Formula  Symmetry  Method  Remark  Maximum zone-center phonon frequency (no LO-TO splitting) [1/cm]
Ag6TeS2  C2/m  ML-r²SCAN  without LO-TO splitting  269